Machine-learning estimates, not calculations

Compound & Functional & Remark & Work of separation [J/m²] \\
\hline
B2 VTc(110) on CdSb-type ZnAs(100) & ML-estimated r2SCAN+rVV10 & this method failed a lab check: work of separation & 2.7 \\
Fm-3m ScS(100) on Amm2 KNbO3(100) & ML-estimated r2SCAN+rVV10 & this method failed a lab check: work of separation & 0.34 \\
Ir(111)–Ca-terminated CaSnO$_{3}$(010) interface & ML-estimated r2SCAN+rVV10 & this method failed a lab check: a work of adhesion's change between two substrates & 1.16 \\
Cmcm Pd3S(001) on Fd-3m HfMo2(110) & ML-estimated r2SCAN+rVV10 & - & 4.74 \\